Estimated by a model fitted to DFT

ML-estimated r2SCAN+rVV10 gives an Ag(111) coating on W-terminated W<sub>2</sub>B(001) (remark: this method has passed no lab check, and failed one on pairs that react) a work of separation (WoS) of 3.35 J/m². ML-estimated r2SCAN+rVV10 predicts that I4/mmm TiGa3(112) on Fm-3m InTe(111) has a work of interfacial separation of 1.16 J/m². ML-estimated r2SCAN+rVV10 gives Pm-3m ScAl3(100) on Pa-3 RuTe2(100) (remark: this method failed a lab check: work of separation) a work of interfacial separation of 1.54 J/m². ML-estimated r2SCAN+rVV10 gives the NdS<sub>2</sub>(010)/SrO(100) interface a work of interfacial separation of 0.73 J/m². ML-estimated r2SCAN+rVV10 gives the Pd<sub>3</sub>S(001)/Ti<sub>2</sub>GaN(0001) interface a work of interfacial separation of 4.54 J/m². ML-estimated r2SCAN+rVV10 gives the Nd<sub>2</sub>O<sub>3</sub>(0001)/RbHoO<sub>2</sub>(0001) interface a work of interfacial separation of 0.21 J/m². ML-estimated r2SCAN+rVV10 predicts that the SrPd<sub>2</sub>(100)/Cu<sub>3</sub>TaSe<sub>4</sub>(100) interface (remark: this method failed a lab check: work of separation) has a work of interfacial separation of 1.73 J/m². ML-estimated r2SCAN+rVV10 gives the Fe<sub>4</sub>N(111)/hexagonal MoTe<sub>2</sub>(0001) interface (remark: this method failed a lab check: work of separation) a work of interfacial separation of 1.35 J/m². ML-estimated r2SCAN+rVV10 gives the PtAl(111)/MgAl<sub>2</sub>Se<sub>4</sub>(0001) interface (remark: this method failed a lab check: work of separation) a work of interfacial separation of 0.89 J/m². ML-estimated r2SCAN+rVV10 predicts that a TiAl(101) coating on VB(101) (remark: this method has passed no lab check, and failed one on pairs that react) has a work of separation (WoS) of 4 J/m². ML-estimated r2SCAN+rVV10 predicts that the Fe<sub>2</sub>B(001)/BeSe(100) interface (remark: this method failed a lab check: work of separation) has a work of interfacial separation of 1.89 J/m². ML-estimated r2SCAN+rVV10 gives the PdGe(101)/Ti(0001) interface a work of interfacial separation of 3.84 J/m². ML-estimated r2SCAN+rVV10 gives Pa-3 PdAs2(110) on P-6m2 MoC(10-10) a work of interfacial separation of 2.39 J/m². ML-estimated r2SCAN+rVV10 gives the Ir<sub>2</sub>Si(001)/K<sub>3</sub>Sb(0001) interface (remark: this method failed a lab check: work of separation) a work of interfacial separation of 1.23 J/m². ML-estimated r2SCAN+rVV10 gives the YGe(001)/Ni(111) interface a work of interfacial separation of 2.94 J/m². ML-estimated r2SCAN+rVV10 predicts that P4/mmm CoPt(100) on P-3m1 Co2AlSi2(11-20) has a work of interfacial separation of 3.96 J/m².